Rough figures, taken from calculations and perturbed at random

α-Al2O3 (R-3c), C substituting for O next to C substituting for Al by approximate HSE06 hybrid DFT (remark: C_Al–C_O(+5) may not be converged; the host may rearrange around C_Al–C_O(+5); C_O(+4) may not be converged; a level of C_Al–C_O may be missing) -> E_bind (C_Al• + C_O•••• -> (C_Al–C_O)•••••, energy cost of separating the pair) 2.93 eV
rhombohedral AlLaO3, interstitial H atom next to Ca substituting for La by approximate HSE06 hybrid DFT -> transition level ε(+1/0) measured from the VBM 0.63 eV
OZn, interstitial H atom next to F substituting for O by approximate HSE06 hybrid DFT -> E_bind (neutral defects, energy cost of separating the pair) -0.63 eV
hexagonal BN, interstitial H atom next to O substituting for N by approximate HSE06 hybrid DFT -> E_bind (neutral defects, energy cost of separating the pair) 4.86 eV
GaP, interstitial H atom next to N substituting for P by approximate HSE06 hybrid DFT -> transition level ε(0/−1) measured from the VBM 2.1 eV
CaF2 (Fm-3m), Y on Ca's site next to Y on Ca's site by approximate HSE06 hybrid DFT (remark: the host may rearrange around Y_Ca–Y_Ca(-1); the host may rearrange around Y_Ca(-1)) -> E_bind (Y_Ca′ + Y_Ca× -> (Y_Ca–Y_Ca)′, energy cost of separating the pair) 1.21 eV
BeO (P63mc), Ca migration by the interstitial mechanism, wurtzite, charge +2 by approximate HSE06 hybrid DFT (remark: r2SCAN's barrier changed by +0.30 eV from the smaller supercell to the larger, so it may not be converged in the cell's size) -> migration energy in the (0 0 1) plane 1.84 eV
hexagonal La2O3 (P-3m1), O self-interstitial next to Y substituting for La by approximate HSE06 hybrid DFT -> E_bind (Y_La× + O_i× -> (Y_La–O_i)×, energy cost of separating the pair) 0.16 eV